Surrogate-model predictions

According to ML-predicted r2SCAN+rVV10, tetragonal TaO2(100) on a cubic HoTl(100) substrate has a work of separation of 2.4 J m⁻².